Surrogate-model predictions

surrogate r²SCAN+rVV10 predicts that BaMg2Bi2(0001) (P-3m1) on top of ZnPtF6(12-32) (R-3) has an interface separation energy of 2.6 J/m2.
surrogate r²SCAN+rVV10 predicts that SrMoO4(112) (I41/a) on top of Cu2HgSiTe4(110) (I-42m) has an interface separation energy of 0.4 J/m2.
surrogate r²SCAN+rVV10 gives Fm-3m Au(110) on R-3m SrCN2(11-20) (remark: this method failed a lab check: work of separation) an interface separation energy of 0.9 J/m2.
surrogate r²SCAN+rVV10 predicts that Pd2Si(11-21) (P-62m) on top of Os(0001) (P63/mmc) has an interface separation energy of 4.2 J/m2.
surrogate r²SCAN+rVV10 predicts that C(0001) (P63/mmc) on top of TbTe(100) (Fm-3m) has an interface separation energy of 0.2 J/m2.
surrogate r²SCAN+rVV10 predicts that Pnma Cr3C2(001) on Cmce Ba2PdF6(100) (remark: this method failed a lab check: work of separation) has an interface separation energy of 1.3 J/m2.
surrogate r²SCAN+rVV10 gives NdMg2(111) (Fd-3m) on top of SrZn2As2(0001) (P-3m1) (remark: this method failed a lab check: work of separation) an interface separation energy of 1.9 J/m2.
surrogate r²SCAN+rVV10 predicts that Sb2Te(0001) (P-3m1) on top of Ni3P(110) (I-4) has an interface separation energy of 1.2 J/m2.
surrogate r²SCAN+rVV10 predicts that Ni(100) (Fm-3m) on top of Rb2SnCl6(100) (Fm-3m) (remark: this method failed a lab check: work of separation) has an interface separation energy of 0.4 J/m2.
surrogate r²SCAN+rVV10 gives IrO2(110) (P42/mnm) on top of TlF(001) (Pbcm) (remark: this method failed a lab check: work of separation) an interface separation energy of 1 J/m2.
surrogate r²SCAN+rVV10 gives Im-3m Na(110) on Pm-3m BaNbO3(111) an interface separation energy of 0.9 J/m2.
surrogate r²SCAN+rVV10 predicts that AlGaAs2(112) (P-4m2) [zincblende (110)] on top of P2O5(100) (Pnma) has an interface separation energy of 0.2 J/m2.
surrogate r²SCAN+rVV10 predicts that BaAg2(011) (Imma) on top of ThSe(100) (Fm-3m) has an interface separation energy of 0.8 J/m2.
surrogate r²SCAN+rVV10 gives Ba3TiS5(001) (I4/mcm) on top of VFeSb(100) (F-43m) an interface separation energy of 1.3 J/m2.
surrogate r²SCAN+rVV10 predicts that I41/amd Mo2N(001) on Pm-3m LuMg(100) has an interface separation energy of 2.9 J/m2.
surrogate r²SCAN+rVV10 gives Ni3Ge(111) (Pm-3m) on top of Zr5Al3C(0001) (P63/mcm) an interface separation energy of 3.8 J/m2.
surrogate r²SCAN+rVV10 predicts that Cu3Au(111) on Ta2C(0001) (anti-CdI2 structure) (remark: this method has passed no lab check, and failed one on pairs that react) has a work of interfacial separation per unit area of 4.3 J/m2.
surrogate r²SCAN+rVV10 predicts that ThNiSn(110) (F-43m) on top of TiPtGe(110) (F-43m) has an interface separation energy of 2.7 J/m2.
surrogate r²SCAN+rVV10 predicts that La(100) (Fm-3m) on top of AlTi4N3(0001) (P63/mmc) has an interface separation energy of 2.6 J/m2.
surrogate r²SCAN+rVV10 gives MnPt(110) (P4/mmm) on top of Cr2AlC(0001) (P63/mmc) an interface separation energy of 4.8 J/m2.
surrogate r²SCAN+rVV10 gives the N-terminated Ta2N(0001) (ε-Fe2N type)–TiAl(101) interface (remark: this method has passed no lab check, and failed one on pairs that react) a work of interfacial separation per unit area of 3.7 J/m2.
surrogate r²SCAN+rVV10 gives P-3m1 Ta2C(0001) on R-3m Bi2Se3(0001) (remark: this method failed a lab check: work of separation) an interface separation energy of 2.7 J/m2.
surrogate r²SCAN+rVV10 predicts that NbAu2(10-11) (P6/mmm) on top of Ta2C(0001) (P-3m1) has an interface separation energy of 4.7 J/m2.
surrogate r²SCAN+rVV10 gives the ZrSi(111) (FeB type)–Au(111) interface (remark: this method has passed no lab check, and failed one on pairs that react) a work of interfacial separation per unit area of 2.8 J/m2.
surrogate r²SCAN+rVV10 predicts that Cmcm ScSi(010) on Fm-3m La(100) has an interface separation energy of 1.9 J/m2.
surrogate r²SCAN+rVV10 gives Fm-3m ZrC(100) on P63/m Ti3Se4(10-10) an interface separation energy of 1.5 J/m2.
surrogate r²SCAN+rVV10 gives Pm-3n Nb3Sn(111) on P-3m1 SrMg2N2(0001) (remark: this method failed a lab check: work of separation) an interface separation energy of 2.7 J/m2.
surrogate r²SCAN+rVV10 gives Zr2Si(211) (I4/mcm) on top of YSi2(10-11) (P6/mmm) an interface separation energy of 2.6 J/m2.
surrogate r²SCAN+rVV10 gives the MoSi2(001) (molybdenum disilicide type)–Zr(0001) interface (remark: this method has passed no lab check, and failed one on pairs that react) a work of interfacial separation per unit area of 4.2 J/m2.
surrogate r²SCAN+rVV10 predicts that I41/amd Sn(110) on R-3m Bi4Se3(0001) has an interface separation energy of 0.5 J/m2.
surrogate r²SCAN+rVV10 predicts that NbIr(101) (P4/mmm) on top of Ta(110) (Im-3m) has an interface separation energy of 4.9 J/m2.
surrogate r²SCAN+rVV10 gives DyCl3(001) (Cmcm) on top of InS(100) (Pnnm) an interface separation energy of 0.3 J/m2.